Machine-learning estimates, not calculations

* R-3m Sr2NI(0001)/P6_3/mmc MoSe2(0001): ML-predicted r2SCAN+rVV10 work of interfacial separation 0.19 J m⁻²
* F-43m BN(111)B/R-3m B(10-11): ML-predicted r2SCAN+rVV10 work of interfacial separation 3.63 J m⁻²
* I4/mmm Ca4As2O(001)/P-3m1 Er2O2Se(0001): ML-predicted r2SCAN+rVV10 work of interfacial separation 0.73 J m⁻²
* P6_3/mmc Ti3SiC2(0001)/P6_3/mcm Y5Ge3(10-10): ML-predicted r2SCAN+rVV10 work of interfacial separation 3.16 J m⁻²
* I-4 Zr3Te(101)/Fm-3m Pt(110): ML-predicted r2SCAN+rVV10 work of interfacial separation 5.06 J m⁻²
* P4/mmm CoPt(001)/Pbcn W2C(111): ML-predicted r2SCAN+rVV10 work of interfacial separation 4.67 J m⁻²
* Pm-3m ThRh3(111)/Pm-3m ZrIr3(111): ML-predicted r2SCAN+rVV10 work of interfacial separation 4.79 J m⁻²
* Pm-3m TiTc(110)/P6_3/mmc Mg(10-11): ML-predicted r2SCAN+rVV10 work of interfacial separation 2.53 J m⁻²
* Fm-3m NbC(100)/P4_2/mnm CrO2(100): ML-predicted r2SCAN+rVV10 work of interfacial separation 1.66 J m⁻²
* P4/mmm FePt(001)/Cmcm YSi(111): ML-predicted r2SCAN+rVV10 work of interfacial separation 4.1 J m⁻²
* Fd-3m TiW(110) [bcc (110)]/Pnnm Pd2B(110): ML-predicted r2SCAN+rVV10 work of interfacial separation 3.74 J m⁻²
* Pt(001) on BaO-ended BaTiO3(001) (cubic perovskite structure): ML-predicted r2SCAN+rVV10 (remark: this method failed a lab check: a work of adhesion's change between two substrates) work of separation (WoS) 0.93 J m⁻²
* Fm-3m HfB12(111)/Fd-3m YIr2(111): ML-predicted r2SCAN+rVV10 work of interfacial separation 5.61 J m⁻²
* Zr(0001) deposited on MgSiN2(100): ML-predicted r2SCAN+rVV10 (remark: this method failed its lab check) work of separation (WoS) 2.75 J m⁻²
* Pm-3m MgAg(110)/P4/nmm SrHCl(001): ML-predicted r2SCAN+rVV10 (remark: this method failed a lab check: work of separation) work of interfacial separation 0.28 J m⁻²
* Pm-3m LaPd3(111)/Fm-3m ErSb(100): ML-predicted r2SCAN+rVV10 work of interfacial separation 1.79 J m⁻²
* Pm-3m RuAl(110) on Pnma SrHfO3(001): ML-predicted r2SCAN+rVV10 (remark: this method failed a lab check: work of separation) work of interfacial separation 1.65 J m⁻²
* I4/mmm In(001) on Fd-3m Si(100): ML-predicted r2SCAN+rVV10 (remark: this method failed a lab check: work of separation) work of interfacial separation 1.5 J m⁻²
* P63/mmc Cd(0001) on Fm-3m ScB12(110): ML-predicted r2SCAN+rVV10 work of interfacial separation 1.67 J m⁻²
* P6_3/mmc Ta3AlC2(0001)/P6_3/mmc La(0001): ML-predicted r2SCAN+rVV10 work of interfacial separation 3.09 J m⁻²
* I-4 ZnGa2Te4(001)/Fd-3m CoCr2O4(100): ML-predicted r2SCAN+rVV10 work of interfacial separation 1.35 J m⁻²
* Pm-3m K3OI(100)/Fm-3m KBr(100): ML-predicted r2SCAN+rVV10 work of interfacial separation 0.33 J m⁻²
* Fm-3m Pd(111) on R-3m BaGeF6(10-10): ML-predicted r2SCAN+rVV10 (remark: this method failed a lab check: work of separation) work of interfacial separation 0.35 J m⁻²
* Fm-3m LiI(100)/P4/nmm LaSF(001): ML-predicted r2SCAN+rVV10 work of interfacial separation 0.75 J m⁻²
* Cmcm ScSi(010)/Ibam Ba2ZnBi2(011): ML-predicted r2SCAN+rVV10 (remark: this method failed a lab check: work of separation) work of interfacial separation 1.03 J m⁻²
* Pnna BiNbO4(010)/F-43m ZnSe(110): ML-predicted r2SCAN+rVV10 work of interfacial separation 0.44 J m⁻²
* P6_3/mmc Ru(0001)/P6_3mc BeO(0001)B: ML-predicted r2SCAN+rVV10 (remark: this method failed a lab check: work of separation) work of interfacial separation 1.66 J m⁻²
* I-42m Ag2BaGeS4(100)/I4/mmm Sr4As2O(110): ML-predicted r2SCAN+rVV10 work of interfacial separation 0.59 J m⁻²
* P-4m2 Si3Ge(110) [diamond structure (100)]/Pnnm FeAs2(010): ML-predicted r2SCAN+rVV10 work of interfacial separation 2.2 J m⁻²
* P63/mmc V2AlC(0001) on Cmcm HfTe5(010): ML-predicted r2SCAN+rVV10 work of interfacial separation 1.99 J m⁻²
* P6_3/mmc Nb2GaC(0001)/P4/mmm NbIr(101): ML-predicted r2SCAN+rVV10 work of interfacial separation 4.96 J m⁻²
* Pm-3m TaIr3(100)/Fm-3m SrO(100): ML-predicted r2SCAN+rVV10 (remark: this method failed a lab check: work of separation) work of interfacial separation 1.21 J m⁻²